compound  space group  theory  result
Sr4AsNTe  Cmcm  ML-r2SCAN and r2SCAN+rVV10  high-frequency dielectric constant ε∞ 6.69
ZrO5S  Cc  ML-HSE06  high-frequency dielectric constant ε∞ 2.90
SrNb2O(P4O13)(P2O7)  C2/m  ML-r²SCAN  r2SCAN high-frequency relative permittivity 2.92
Nd2Mg11V8O32  P63/mmc  ML-r²SCAN  high-frequency dielectric constant ε∞ 4.36
MoNiO4  Imma  ML-r2SCAN+U and HSE06  high-frequency dielectric constant ε∞ 4.19
V3Tl2CsO12  P-1  ML-HSE06, on the structure from r2SCAN+U  high-frequency dielectric constant ε∞ 3.55
Fe2Se3O12  R-3  ML-r2SCAN+U and HSE06  high-frequency dielectric constant ε∞ 3.28
TaBa2N3  C2/c  ML-HSE06  high-frequency dielectric constant ε∞ 5.32
ordered Sc0.4Ga0.6N  Cmc2_1  ML-r²SCAN  r2SCAN high-frequency relative permittivity 6.37
ScBa2SbO6  R-3  ML-HSE06  high-frequency dielectric constant ε∞ 3.96
Mg2K3F7  P2_1  ML-r2SCAN+U and HSE06  high-frequency dielectric constant ε∞ 1.93
CuZrCa5O8  P-1  ML-r²SCAN  r2SCAN high-frequency relative permittivity 4.06